Machine-learning estimates, not calculations

B4 ZnO, Ti-on-Zn substitution with an interstitial Zn atom as its nearest neighbour
functional: ML-HSE06
remark: shallow levels aren't counted
+3/+2 charge-state transition energy above the VBM: 1.72 eV

α-quartz SiO2, S on O's site next to Sc on Si's site
functional: surrogate HSE06
neutral-state association energy: 2.2 eV

4H-SiC in P6₃mc, vanadium incorporated on the C sublattice paired with As incorporated on the Si sublattice
functional: ML-predicted HSE06
Eb (isolated defects minus complex) for As_Si⁺¹ + vanadium_C⁺¹ → (As_Si–vanadium_C)⁺²: 0.09 eV

zinc-blende GaAs, interstitial O in charge state 0
functional: surrogate r2SCAN
kinetic barrier to long-range diffusion: 1.98 eV

BN in F-43m, Br_N–V_N complex carrying total charge +3, zinc-blende
functional: ML-predicted r2SCAN
rate-limiting migration barrier: 6.91 eV

HfZrO4 in Pc, Ge on Zr's site next to a vacancy of Zr, an ordered alloy
functional: estimated HSE06
pair binding energy for a Fermi level at mid-gap: 0.69 eV

β-Si3N4, C on Si's site next to P on N's site
functional: ML-HSE06
association energy for C_Si(0) + P_N(0) → C_Si–P_N(0): 2.04 eV

monoclinic HfO2 in P21/c, In_Hf-O_Hf complex
functional: surrogate HSE06
Fermi-level-dependent binding energy at the host's own trapped hole's level: 0.48 eV

bulk 2H-MoS2, nearest-neighbor pair of F at a S site and Cl at a S site
functional: ML-estimated HSE06
binding energy for all-neutral constituents: 0.49 eV

C in Fd-3m, interstitial Pt [+1], diamond-cubic
functional: surrogate r2SCAN
long-range migration barrier: 4.11 eV

bixbyite In2O3, P on O's site next to W on In's site
functional: estimated HSE06
binding energy for all-neutral constituents: 2.52 eV

β-Ga2O3, nearest-neighbour pair of the H_i defect and Ta substituting for Ga
functional: estimated HSE06
remark: shallow levels aren't counted
E(+3/+2) − E_VBM: 3 eV

ceria (CeO2), first-neighbour pair formed by Na occupying one Ce site and the Ni interstitial
functional: ML-HSE06
remark: shallow levels aren't counted
(-1/-2) level measured from the valence band maximum: 2.61 eV

hexagonal La2O3, substitutional magnesium on the lanthanum sublattice next to manganese replacing a lanthanum atom
functional: surrogate HSE06
pair binding energy at total charge +1: 0.55 eV

sapphire (Al2O3), complex of Ga at a site normally held by Al and one Re atom in place of a host Al atom at nearest-neighbour separation
functional: ML-estimated HSE06
binding energy evaluated at the valence band's top: -0.28 eV

wurtzite GaN in P63mc, interstitial Mn and one Ca atom in place of a host Ga atom on neighbouring sites
functional: ML-HSE06
fixed-charge binding energy (q = -1): 0.38 eV